Estimates, from a fitted model

compound | ML-estimated atomic volume Ω [Å³ per atom]
Cs5 H6 Nd1 O7 is 17.9
Fe4 Ga1 S8 (F-43m) is 17.4
Br21 Cs1 K6 Ni1 Se3 is 32
Bi1 Br1 Cl3 K1 O3 is 24
Rb4 Re6 S13 is 23
Cl6 Na2 Ru1 is 24
N8 O1 Rb16 Ta2 (R-3) is 27
As4 I1 O6 Rb1 is 19.1
F6 Mn1 Ti1 is 14.3
CeIrPb2 is 25
Ba0.8K0.2SbO3 is 15.1
Ba2Ag2ZrS5 is 24
Bi2 K3 P3 S9 is 27
H4 Mg1 Na2 O10 S2 is 10.2
BaTmGe is 31
B4 Cu4 Ho1 (I4_1/acd) is 10.9
C4 Co2 La1 N15 Sr12 is 17.5
Bi2 I1 S4 Yb1 is 26
Re0.92Ir0.08B2 is 9.1
Br1 Hg1 Pt1 S1 is 24
B4 F3 H12 Rb3 is 12.9
Cu1 La1 Pd1 is 21
Co4 Cu1 Yb1 is 13.6
As2 Fe2 H1 Na1 S8 is 21